Values estimated by a neural network for known or invented materials.

We ran ML-r²SCAN + SOC on YP3S9 in P2_1/m and found that its spin-splitting coefficient αCB is 0.000 eV Å.
We ran ML-r²SCAN+U on K9Co7O16 in P2 and found that its energy of the next same-spin conduction band above the lowest conduction band is 0.0 eV.
When BaPtGa in P213 is calculated with ML-DFT (r2SCAN), the imaginary relative permittivity (2nk) at 633 nm is 15.
We ran ML-DFT (r2SCAN) on Y4RuAu3 in P-3 and found that its transverse sound velocity is 1.8 km s⁻¹.
We ran ML-DFT (r2SCAN) on Sc9ZnBi14Pd22 in R3m and found that its density of states at the Fermi level with spin-orbit coupling is 0.43 per eV per atom.
We ran ML-DFT (r2SCAN) on SrCu3O4 in P-62c and found that its n-type DOS effective mass is 6 m₀.
When Nb15FeSi16 in Cm is calculated with ML-DFT (r2SCAN), the abs(P(EF)) is 0 %.
When ordered PtSe0.5S1.5 in P2_1 is calculated with ML-DFT (r2SCAN), the longitudinal sound velocity vL is 3.4 km s⁻¹.
We ran ML-DFT (r2SCAN) on Hf4MnSc3 in R-3 and found that its cohesive energy Ec including the spin-orbit interaction is 4.9 eV atom⁻¹.
We ran ML-DFT (r2SCAN) on Ga15Co12Cu3Ru10 in R-3m and found that its small-sphere absorption in water over the 400–700 nm range is 16 μm²/μm³.
We ran ML-r²SCAN+rVV10 on Rb2WSe4 in Pnma and found that its band gap pressure coefficient is -77 meV/GPa.
When ErSiB4Pt6Rh in P1 is calculated with ML-DFT (r2SCAN), the interband imaginary permittivity ε″ at 3 eV is 15.
We ran ML-DFT (r2SCAN) on Pd5Si4Ir4 in I4/m and found that its unscreened plasma energy (minimum over polarisation directions) is 3.1 eV.
When GaMo4Se4S4 in F-43m is calculated with ML-hybrid DFT (HSE06), the αel is 41 Å³ per formula unit.
When BaTe3O7 in P2_1/c is calculated with ML-DFT (r2SCAN), the Debye sound velocity vD is 2.1 km s⁻¹.
When Sr4Ti3GeO12 in P-1 (at 300 K) is calculated with ML-DFT (r2SCAN), the κL is 3.5 W m-1 K-1.
When AcOSe in Cmce (at 300 K) is calculated with ML-DFT (r2SCAN), the median heat-carrier speed is 2.1 km s⁻¹.
When Ba3LaV4O12 in Pm is calculated with ML-DFT (r2SCAN), the mean-field transition temperature TMF is 357 K.
When Fr2CdZnP2 in P-6m2 is calculated with ML-r²SCAN+rVV10 shifted to the HSE06 gap, the ordinary index no at 589 nm (E ⊥ c) is 3.3.
We ran ML-DFT (r2SCAN) on MgCu5Ga4 in P4/mmm and found that its spectral width of the indefinite-permittivity range is 0.00 eV.
When Na3Mg(CO3)2Cl in Fd-3 is calculated with ML-DFT (r2SCAN), the phonon free energy at 50 K is 87 meV/atom.
When Ag2SrSnS4 in Pmn2_1 is calculated with ML-r²SCAN+rVV10, the predicted Eg^dir (with SOC) is 1.1 eV.
We ran ML-DFT (r2SCAN) on TaZn in Cmme and found that its reflectance (λ = 650 nm) is 57 %.
When Ba5Ga5As in P-6m2 is calculated with ML-DFT (r2SCAN), the spectral width of the indefinite-permittivity range is 0.00 eV.
When SrZrAs2 in R-3m is calculated with ML-r²SCAN+rVV10, the Pugh's ductility index (B/G) is 1.5.
When a substitutional Zr impurity at the vanadium site (Zr_V) in ScVO4 in I4_1/amd is calculated with ML-r²SCAN, against HSE06's band edges, the depth of the defect's deepest level from the nearer band edge is 1.4 eV.
When LiSi2N3 in Cmc2_1 is calculated with ML-DFT (r2SCAN), the ionic contribution to the dielectric constant is 4.4.
When Na3CaAg4B4Pt12 in I-42m is calculated with ML-DFT (r2SCAN) (remark: probably metallic, and in good metals electrons carry most of the heat), the κph,min is 0.70 W m-1 K-1.
We ran ML-DFT (r2SCAN) on Ba3In2 in P4/mbm and found that its interband imaginary permittivity ε″ at 1.25 eV is 21.
We ran ML-DFT (r2SCAN) on Ni3AuC in Pm-3m and found that its reflectance at the local minimum of the reflection spectrum is 37 %.
When HfNbNi14 in P4/mmm is calculated with ML-DFT (r2SCAN) (remark: probably metallic, and in good metals electrons carry most of the heat), the κph,min is 1.3 W m-1 K-1.
When Sc2NiMn2 in Immm is calculated with ML-DFT (r2SCAN), the interband imaginary permittivity ε″ at 1.5 eV is 24.